A machine-learned model estimated all of the following values to approximate the stated functional; they are not calculations or measurements. Some random noise has been added.

The pair stabilization energy (energy saved by combining two neutral defects into a neutral complex) obtained with ML-HSE06 for one B atom in an interstitial position as a nearest neighbour of the N_S substitutional defect in MoS2 (P63/mmc) is about 2.48 eV.
Within ML-HSE06, the neutral-pair binding energy (positive when the pair is more stable than its separate neutral parts) for one O atom in an interstitial position and a single C interstitial side by side in BAs (F-43m) comes to 1.6 eV.
According to ML-HSE06, the pairwise binding energy for a complex of one Ti atom in an interstitial position and a single Y atom replacing In at nearest-neighbour separation in InGaAs2 (P-4m2) (remark: all defects neutral) equals 0.4 eV.
Property: pair binding energy (neutral charge states, negative if unbound); system: Ni at a site normally held by B as a nearest neighbour of interstitial Ag in bulk hexagonal BN; ML-HSE06 value: 2.0 eV.
Estimated pair binding strength (energy by which the neutral pair lies below its separate neutral constituents) for InGaAs2 (P-4m2) containing the H interstitial and substitutional Au on the In site as nearest neighbours (ML-HSE06): 1.3 eV.
Turning to BN (F-43m) with Cr at an interstitial site sitting right next to Pd substituting for B, the ML-HSE06 neutral-pair binding energy amounts to 2.58 eV.
With ML-HSE06, the binding energy (separated minus paired, all defects neutral) for Ti substituting for W with the O-on-Se substitution as its nearest neighbour in bulk 2H-WSe2 is about 0.5 eV.
ML-HSE06 predicts the neutral-state binding energy for an interstitial Au atom paired with F on the O sublattice at nearest-neighbour distance in La2O3 (P-3m1) to be 3.7 eV.
In the case of Te on the O sublattice and an extra Fe atom between lattice sites on neighbouring sites in Si2N2O (Cmc21) (remark: all defects neutral), the defect-pair binding energy from ML-HSE06 is 0.14 eV.
What does ML-HSE06 give for the defect-defect binding energy of the nearest-neighbour pair of an extra S atom between lattice sites and C at an interstitial site in Al2O3 (C2/m) (remark: all defects neutral)? 2.39 eV.
Based on ML-HSE06, the neutral-state binding energy for Sr on the Cu sublattice immediately neighbouring the Co_Cu substitutional defect in cuprite Cu2O is estimated at about 0.9 eV.
We report the ML-HSE06 pair binding energy (neutral charge states, negative if unbound) for Ni at an interstitial site captured by an empty Ga lattice site in zinc-blende GaAs as 3.38 eV.
With exchange and correlation described by ML-HSE06, the complex binding energy (sum of the two neutral formation energies minus that of the neutral pair) for a defect pair in zinc-blende ZnSe with the Cr_i defect next to a single Au atom replacing Zn is 2.93 eV.
For the defect-pair binding energy of a complex of an interstitial Cl atom and the O vacancy at nearest-neighbour separation in quartz-type GeO2 (remark: all defects neutral), ML-HSE06 yields about 6.6 eV.
Our ML-HSE06 estimate of the neutral-pair binding energy for Se on the S sublattice paired with the Ag-on-W substitution at nearest-neighbour distance in monolayer WS2 is 0.6 eV.
According to ML-HSE06, the binding energy for the B_i defect paired with Re on a host lattice site at nearest-neighbour distance in C (Fd-3m) (remark: all defects neutral) equals about 4.9 eV.
The short answer is that the ML-HSE06 neutral-pair binding energy (positive when the pair is more stable than its separate neutral parts) for the centre in bixbyite Y2O3 resulting from the capture of the S_i defect by a vacant Y site is about 5.6 eV.
